Calculated results with some random noise added

According to approximate hybrid DFT (HSE06), Cl on O's site next to Cl on O's site in Cu2O in Pn-3m has an ε(+/0) − Ev of 0.79 eV. According to approximate hybrid DFT (HSE06), N_O–Hf_Ga in beta-gallium sesquioxide in C2/m, #12 has an ε(3+/2+) − Ev of 0.87 eV. According to approximate hybrid DFT (HSE06), Fe on Ga's site next to In on Ga's site in wurtzite GaN in P63mc has an ε(0/-) − Ev of 3.06 eV. At the approximate hybrid DFT (HSE06) level, Si on La's site next to Zr on La's site in hexagonal La2O3 in P-3m1 (remark: the host may rearrange around Si_La–Zr_La(+3)) shows an ε(3+/2+) − Ev of 0.7 eV.